Estimates for ideal, clean interfaces

Task: estimate the ML-predicted r2SCAN+rVV10 result for the hexagonal Hf2S(10-12)/cubic RbBr(100) interface (remark: this method failed a lab check: work of separation).
Answer: work per unit area to separate the interface into two free surfaces 0.59 J m-2

Q: What does ML-predicted r2SCAN+rVV10 give for the chalcopyrite CuInTe2(103)/rhombohedral Ba3Nb2O8(01-15) interface?
A: The work per unit area to separate the interface into two free surfaces is 0.73 J m-2.

Q: What does ML-predicted r2SCAN+rVV10 give for the β-Co(100)/delafossite PtCoO2(11-20) interface?
A: The work per unit area to separate the interface into two free surfaces is 2.84 J m-2.

Task: estimate the ML-predicted r2SCAN+rVV10 result for P63/mmc Ti3Al(0001) on Pm-3m ScAl3(100).
Answer: work per unit area to separate the interface into two free surfaces 3.5 J m-2

Q: What does ML-predicted r2SCAN+rVV10 give for the orthorhombic Ni2Si(101)/orthorhombic Cu3Sn(021) interface?
A: The work per unit area to separate the interface into two free surfaces is 2.81 J m-2.

Task: estimate the ML-predicted r2SCAN+rVV10 result for the trigonal GeO2(01-11)/tetragonal Ba2HfS4(001) interface.
Answer: work per unit area to separate the interface into two free surfaces 1.29 J m-2

Task: estimate the ML-predicted r2SCAN+rVV10 result for the body-centered cubic Mo(110)/tetragonal TlInSe2(110) interface (remark: this method failed a lab check: work of separation).
Answer: work per unit area to separate the interface into two free surfaces 2.35 J m-2

Q: What does ML-predicted r2SCAN+rVV10 give for Fm-3m HfN(100) on I4/mcm W5Si3(100)?
A: The work per unit area to separate the interface into two free surfaces is 2 J m-2.

Task: estimate the ML-predicted r2SCAN+rVV10 result for the monoclinic CuAl(001)/cubic MgAl2O4(110) interface (remark: this method failed a lab check: work of separation).
Answer: work per unit area to separate the interface into two free surfaces 1.64 J m-2

Task: estimate the ML-predicted r2SCAN+rVV10 result for the orthorhombic CrB(111)/trigonal SrZn2P2(10-11) interface (remark: this method failed a lab check: work of separation).
Answer: work per unit area to separate the interface into two free surfaces 1.7 J m-2

Q: What does ML-predicted r2SCAN+rVV10 give for the 3C-Ag(110)/NaCl-type ThP(100) interface?
A: The work per unit area to separate the interface into two free surfaces is 1.83 J m-2.

Q: What does ML-predicted r2SCAN+rVV10 give for Pm-3m TmAu(111) on P-3m1 Cs2PtC2(10-10) (remark: this method failed a lab check: work of separation)?
A: The work per unit area to separate the interface into two free surfaces is 0.55 J m-2.

Q: What does ML-predicted r2SCAN+rVV10 give for P4/nmm ZrSiS(001) on Pnna GeAsSe(001) (remark: this method failed a lab check: work of separation)?
A: The work per unit area to separate the interface into two free surfaces is 0.41 J m-2.

Task: estimate the ML-predicted r2SCAN+rVV10 result for the tetragonal Zr2Ni(211)/orthorhombic BaPd(010) interface.
Answer: work per unit area to separate the interface into two free surfaces 1.76 J m-2

Q: What does ML-predicted r2SCAN+rVV10 give for the orthorhombic Te2SO7(010)/cubic antiperovskite Na3OCl(100) interface?
A: The work per unit area to separate the interface into two free surfaces is 0.58 J m-2.

Task: estimate the ML-predicted r2SCAN+rVV10 result for C2/m ZnV2O6(10-1) on I41/amd TaBO4(110).
Answer: work per unit area to separate the interface into two free surfaces 0.7 J m-2